WB<sub>2</sub> on InAs(001) was studied in ML-r2SCAN, where its interfacial energy equals 1.83 J/m^2.
Within ML-r2SCAN, TaSi<sub>2</sub> on 4H-SiC(000-1) is found to have an interfacial energy of 2.61 J/m^2.
Within ML-r2SCAN, ScPt on InP(001) is found to have an interfacial energy of 0.15 J/m^2.
Within ML-r2SCAN, TiFe on InAlAs<sub>2</sub>(110) is found to have an interfacial energy of 0.86 J/m^2.